| Formula | Method | Remark | Result |
|---|---|---|---|
| interface of In0.1875Al0.125Ga0.6875As with AlAs, pseudomorphic on In0.1875Al0.8125P(001) | ML-HSE06 + spin-orbit coupling | this method failed a lab check | hole barrier from the first layer into the second layer 0.61 eV |
| P21/m HfSe3(001) deposited on C2/m In2Si2O7(110) | ML-r²SCAN+rVV10 with HSE06 band edges | - | hole barrier from the film into the substrate 2.33 eV |